Source of all values: a machine-learned model estimating the named method's output, not calculations or measurements. Some random noise has been added.

[estimated r2SCAN] The relaxed separation work for Pt (111)/IrO$_2$ (110) with 8.8e14 atoms/cm² of Cl between film and substrate (remark: not checked against measurements) is 0.7 J/m².
Modelling the Ca (001)/Hf-terminated HfB$_2$ (0001) stack with O impurities at 1.4e15 cm⁻² between the layers (remark: this method has passed no lab check, and failed one on pairs that react) with estimated r2SCAN+rVV10, one finds that the relaxed separation work (lower of the values for leaving the impurity on the film or on the substrate) is 2.16 J/m².
Result for Cu (111) on NaTaO$_3$ (010) with B at a coverage of 0.40 ML trapped beneath the film (remark: not checked against measurements), estimated r2SCAN level, interfacial work of separation (both surfaces relaxed, impurity retained by the one that binds it more strongly): 0.6 J/m².
Note on the interface between W (110) and TaN-terminated Ta$_2$N (10-11) containing 9.2 atoms of Si per square nanometre (remark: not checked against measurements): separation energy per unit area (after relaxation, impurity kept on the side that minimizes the energy) with estimated r2SCAN is 2.7 J/m².
For the relaxed work of separation (cost per unit area of detaching the film, with the impurity on the more favourable face) of an overlayer of RuAl (110) on MgAl$_2$O$_4$ (001) with 10.0 atoms/nm² of O at the buried interface (remark: not checked against measurements), estimated r2SCAN yields 1.0 J/m².
The predicted relaxed separation work (lower of the values for leaving the impurity on the film or on the substrate) for the interface between Pb (001) and WSi$_2$ (110) containing H at 5.7 atoms per nm² (remark: not checked against measurements), using estimated r2SCAN, is about 0.6 J/m².
Property: separation energy per unit area (after relaxation, impurity kept on the side that minimizes the energy); system: Au (111) deposited over B at a dose of 9.6e14 cm^-2 on K-terminated KMgF$_3$ (001) (remark: not checked against measurements); estimated r2SCAN value: 0.3 J/m².
The estimated r2SCAN result for the relaxed interfacial work of separation of Pd (001) bonded to TaN-terminated tungsten carbide-structured TaN (10-11) with O at 3.3 atoms per nm² in between (remark: not checked against measurements) is 1.6 J/m².
For NiAl (110) deposited over S at a dose of 1.3e15 cm^-2 on WB (112) (remark: not checked against measurements), estimated r2SCAN gives the interfacial work of separation as 1.6 J/m².
Entry for an overlayer of Rh (111) on Sr-terminated SrHfO$_3$ (101) with F impurities at 3.8e14 cm⁻² at the buried interface (remark: this method failed a lab check: a work of adhesion's change between two substrates): estimated r2SCAN+rVV10 work of separation after relaxation = 1.5 J/m².
The relaxed work of separation (cost per unit area of detaching the film, with the impurity on the more favourable face) for the Ru (0001)-on-Si-terminated La$_2$SiO$_5$ (010) interface carrying 3.2 S atoms per square nanometre (remark: not checked against measurements), according to estimated r2SCAN, is 0.0 J/m².
The estimated r2SCAN data give the work of separation after relaxation for the Cu (001)/TaN-terminated Ta$_2$N (-12-11) interface after the addition of H at a coverage of 1/3 ML (remark: not checked against measurements) as 2.18 J/m².
The estimated r2SCAN+rVV10 functional places the work of separation (relaxed separated slabs minus the joined interface, per unit area, with the impurity on its preferred side) for Ba (110) in contact with VC (110) across an interface containing a sheet density of 8.3e14 F atoms per cm² (remark: this method has passed no lab check, and failed one on pairs that react) at 1.97 J/m².
Here the interfacial work of separation for the Ir (001)/RuB$_2$ (110) junction incorporating 10.2 atoms of Cl per square nanometre (remark: not checked against measurements) is given by estimated r2SCAN as 0.6 J/m².
